IrRh2O6 (I-4)
functional: ML-r2SCAN+D3
lead of parallel spins over the best other order: 2 meV per magnetic atom

Fe3Mo2O9 (P2_1)
functional: ML-r2SCAN+U
lead of parallel spins over the best other order: -60 meV per magnetic atom

Fe2InO2 (I4/mmm)
functional: ML-DFT (r2SCAN)
lead of parallel spins over the best other order: -17 meV per magnetic atom

Pd2CuAu (R-3m)
functional: ML-DFT (r2SCAN)
lead of parallel spins over the best other order: 0 meV per magnetic atom

NiPtS2Br2 (P-3m1)
functional: ML-r2SCAN+rVV10
lead of parallel spins over the best other order: -6 meV per magnetic atom

Sr2Ir9B (P6/mmm)
functional: ML-DFT (r2SCAN)
lead of parallel spins over the best other order: 0 meV per magnetic atom

gadolinium hafnate (P1)
functional: ML-DFT (r2SCAN)
lead of parallel spins over the best other order: -2 meV per magnetic atom

Be3Mn9O16 (P-4m2)
functional: ML-DFT (r2SCAN)
lead of parallel spins over the best other order: -65 meV per magnetic atom

TaCr3Ni12 (P4/mmm)
functional: ML-DFT (r2SCAN)
lead of parallel spins over the best other order: 9 meV per magnetic atom

Mn3GaAuC (P4_132)
functional: ML-DFT (r2SCAN)
lead of parallel spins over the best other order: -61 meV per magnetic atom

Mn2GeTaSe6 (R-3m)
functional: ML-r2SCAN+rVV10
lead of parallel spins over the best other order: -9 meV per magnetic atom

Na2MnSi2O6 (Fdd2)
functional: ML-r2SCAN+U
lead of parallel spins over the best other order: -1 meV per magnetic atom